Approximate values from a learned model for possibly hypothetical materials:

Calculations on a (20$\bar{3}$)-oriented surface of Zn$_{6}$SeS$_{5}$ [No. 12] with ML-r2SCAN yield an ionization energy of 5.86 eV.

Calculations on the polar orthorhombic hafnia-type HfO$_{2}$(100)–CuPd(110) interface with ML-r2SCAN+rVV10 with HSE06 band edges yield an electron barrier height of 2.21 eV.